Machine-learning estimates, not calculations

[surrogate HSE06] 4H-SiC, chlorine–scandium complex (Cl_Si–Sc_Si): pairing energy (energy released on pairing) for Cl_Si[−] + Sc_Si[−] ⇌ (Cl_Si-Sc_Si)[2−] = 0.31 eV
[ML-predicted HSE06] α-Al2O3, pair made of a substitutional zirconium impurity at the aluminum site and vanadium at an interstitial site: pairing energy (energy released on pairing) for Zr_Al[0] + vanadium_i[0] ⇌ (Zr_Al-vanadium_i)[0] = 1.67 eV
[ML-estimated HSE06] baddeleyite-type HfO2, bromine–iron complex (Br_O–Fe_Hf) (remark: shallow levels aren't counted): (2−/3−) defect level above the top of the valence band = 5.62 eV